amorphous Al0.7Sc0.3O1.29N0.14/Ga2AsP | ML-r2SCAN with hybrid band edges (remark: a learned potential made the glass; this method failed a lab check) | electron barrier: 1.81 eV
amorphous Y0.5Sn0.5O1.07N0.46 on monolayer WSe2 | ML-r2SCAN with hybrid band edges (remark: a learned potential made the glass; this method failed a lab check) | electron barrier: 0.35 eV
amorphous P0.9Hf0.1O2.45/Ge | ML-r2SCAN with hybrid band edges (remark: a learned potential made the glass; this method failed a lab check) | electron barrier: 4.65 eV
amorphous Ga0.8Hf0.2S1.6/GaN | ML-r2SCAN with hybrid band edges (remark: a learned potential made the glass; this method failed a lab check) | electron barrier: 1.33 eV
amorphous Pr0.9Hf0.1O1.55/WSe2 monolayer | ML-r2SCAN with hybrid band edges (remark: a learned potential made the glass; this method failed a lab check; 4f levels left out) | electron barrier: 2.89 eV
amorphous Si0.9Lu0.1O1.95 on monolayer MoSe2 | ML-r2SCAN with hybrid band edges (remark: a learned potential made the glass; this method failed a lab check) | electron barrier: 2.44 eV
amorphous Si0.7Ge0.3O2 on InGaAs2 | ML-r2SCAN with hybrid band edges (remark: a learned potential made the glass; this method failed a lab check) | electron barrier: 3.58 eV
amorphous Si0.8Ho0.2O1.38N0.35/InP | ML-r2SCAN with hybrid band edges (remark: a learned potential made the glass; this method failed a lab check; 4f levels left out) | electron barrier: 3.60 eV
amorphous Lu0.5Si0.5O1.5N0.17/4H-SiC | ML-r2SCAN with hybrid band edges (remark: a learned potential made the glass; this method failed a lab check) | electron barrier: 1.49 eV
amorphous Y0.8Al0.2O1.5/Ge | ML-r2SCAN with hybrid band edges (remark: a learned potential made the glass; this method failed a lab check) | electron barrier: 2.67 eV
amorphous Si0.8Dy0.2O1.9/InAs | ML-r2SCAN with hybrid band edges (remark: a learned potential made the glass; this method failed a lab check; 4f levels left out) | electron barrier: 4.67 eV
amorphous Si2Tm2O7/GaN | ML-r2SCAN with hybrid band edges (remark: a learned potential made the glass; this method failed a lab check; 4f levels left out) | electron barrier: 2.83 eV
amorphous Ti0.6La0.4O1.31N0.33 on GaN | ML-r2SCAN with hybrid band edges (remark: a learned potential made the glass; this method failed a lab check) | electron barrier: 0.86 eV
amorphous Zr0.6Y0.4O1.8 on InP | ML-r2SCAN with hybrid band edges (remark: a learned potential made the glass; this method failed a lab check) | electron barrier: 2.31 eV
amorphous Be0.9Ti0.1O1.1 on Ge | ML-r2SCAN with hybrid band edges (remark: a learned potential made the glass; this method failed a lab check) | electron barrier: 2.78 eV
amorphous Ta0.7Sc0.3O1.89N0.21/4H-SiC | ML-r2SCAN with hybrid band edges (remark: a learned potential made the glass; this method failed a lab check) | electron barrier: 0.15 eV
amorphous As0.7Nb0.3O2.5/GaN | ML-r2SCAN with hybrid band edges (remark: a learned potential made the glass; this method failed a lab check) | electron barrier: 1.33 eV
amorphous Ho0.8Ta0.2O1.7/GaN | ML-r2SCAN with hybrid band edges (remark: a learned potential made the glass; this method failed a lab check; 4f levels left out) | electron barrier: 1.59 eV
amorphous Zr0.7Sr0.3O1.7/WSe2 monolayer | ML-r2SCAN with hybrid band edges (remark: a learned potential made the glass; this method failed a lab check) | electron barrier: 2.31 eV
amorphous Nd0.7Al0.3O1.09N0.27/4H-SiC | ML-r2SCAN with hybrid band edges (remark: a learned potential made the glass; this method failed a lab check; 4f levels left out) | electron barrier: 0.16 eV
amorphous Ca0.8Nb0.2O1.3/4H-SiC | ML-r2SCAN with hybrid band edges (remark: a learned potential made the glass; this method failed a lab check) | electron barrier: -0.46 eV
amorphous Mg0.6Ho0.4O1.2/GaAs | ML-r2SCAN with hybrid band edges (remark: a learned potential made the glass; this method failed a lab check; 4f levels left out) | electron barrier: 1.70 eV
amorphous MgSe0.73N0.18/WSe2 monolayer | ML-r2SCAN with hybrid band edges (remark: a learned potential made the glass; this method failed a lab check) | electron barrier: 1.40 eV
amorphous Ga0.8B0.2O1.5/GaN | ML-r2SCAN with hybrid band edges (remark: a learned potential made the glass; this method failed a lab check) | electron barrier: 0.95 eV
amorphous GeN/Ge | ML-r2SCAN with hybrid band edges (remark: a learned potential made the glass; this method failed a lab check) | electron barrier: 1.07 eV
amorphous Hf0.7Sn0.3O2/Si | ML-r2SCAN with hybrid band edges (remark: a learned potential made the glass; this method failed a lab check) | electron barrier: 0.58 eV
amorphous Ho2Hf2O7 on GaN | ML-r2SCAN with hybrid band edges (remark: a learned potential made the glass; this method failed a lab check; 4f levels left out) | electron barrier: 1.69 eV
amorphous In0.7Y0.3O1.5/Si | ML-r2SCAN with hybrid band edges (remark: a learned potential made the glass; this method failed a lab check) | electron barrier: -0.82 eV
amorphous GaScO3/InSb | ML-r2SCAN with hybrid band edges (remark: a learned potential made the glass; this method failed a lab check) | electron barrier: 2.37 eV
amorphous Ti0.6La0.4O1.31N0.33/Si | ML-r2SCAN with hybrid band edges (remark: a learned potential made the glass; this method failed a lab check) | electron barrier: 0.69 eV
amorphous Si0.6Ti0.4O2 on monolayer WSe2 | ML-r2SCAN with hybrid band edges (remark: a learned potential made the glass; this method failed a lab check) | electron barrier: 0.48 eV
amorphous AlO1.29N0.14/Si | ML-r2SCAN with hybrid band edges (remark: a learned potential made the glass; this method failed a lab check) | electron barrier: 1.41 eV